All values below are estimates from a machine-learned model of what the named method would give, not calculations or measurements. Some random noise has been added.

Evaluating the binding energy (positive if they attract) (between neutral defects) for Ag on Si's site next to interstitial C in diamond cubic Si (Fd-3m) with estimated HSE06 gives 2.1 eV.
For reference, the estimated r²SCAN+rVV10 relaxed separation work (lower of the values for leaving the impurity on the film or on the substrate) for an interface holding O at 0.83 monolayer coverage between Au (111) and YVO4 (100) (zircon structure) (remark: this method failed a lab check: a work of adhesion's change between two substrates) is 0.5 J/m^2.
At the estimated HSE06 level, the E_bind (energy released on pairing) for neutral pair from neutral constituents for Pd on In's site next to interstitial F in CuAu-I ordered InGaAs2 (P-4m2, an ordered alloy) is about 0.3 eV.
According to estimated HSE06, the pair binding energy (positive means attraction) for neutral pair from neutral constituents for Ge on Si's site next to Se on O's site in ZrSiO4 (I41/amd) equals about 0.6 eV.
For Be on Si's site next to interstitial Li in diamond cubic Si (Fd-3m), we find the estimated HSE06 pair binding energy (positive = bound) for neutral pair from neutral constituents to be 1.69 eV.
For the pair binding energy (energy cost of separating the pair) for neutral pair from neutral constituents for P on Ge's site next to interstitial Ta in zinc-blende SiGe (F-43m, an ordered alloy), the estimated HSE06 value is 0.9 eV.
For Pd (111) deposited over N at a dose of 8.3e14 cm^-2 on Y2SiO5 (001) (X2 oxyorthosilicate structure) (remark: this method failed a lab check: a work of adhesion's change between two substrates), estimated r²SCAN+rVV10 gives the work of adhesion (energy per area to part the interface into relaxed surfaces, leaving the impurity where the energy is lower) as about 0.6 J/m^2.
The binding energy of the complex (neutral pair from neutral constituents, positive if bound) for a tellurium atom occupying a carbon lattice site paired with a bismuth atom occupying a carbon lattice site in 3C-SiC, according to estimated HSE06, is about -0.01 eV.
Applied to an oxygen vacancy adjacent to substitutional silicon on the oxygen site in rutile (titanium(IV) oxide), estimated HSE06 gives the binding energy (positive if they attract) (between neutral defects) as 0.1 eV.
The estimated r²SCAN+rVV10 work of separation (relaxed, with the impurity staying on whichever surface gives the lower energy) for Al3Sc (111) in contact with TiSi2 (001) (C49 structure) across an interface containing C at 11.9 atoms per nm² (remark: this method has passed no lab check, and failed one on pairs that react) is 2.1 J/m^2.
The short answer is that the estimated r2SCAN work of separation after relaxation for Ni (001) on N-terminated TaN (11-21) (ε-TaN structure) with N impurities at 8.6e14 cm⁻² where the two meet (remark: not checked against measurements) is 2.3 J/m^2.
